Rough figures, taken from calculations and perturbed at random

approximate HSE06 run on monoclinic HfO2 [P21/c], complex of tin at a hafnium site and a tungsten atom occupying a hafnium site finished: energy released by the reaction Sn_Hf(0) + W_Hf(+1) → Sn_Hf–W_Hf(+1) = 0.56 eV